In LiMg4H9, ML-estimated bulk modulus K is 50.0 gigapascals.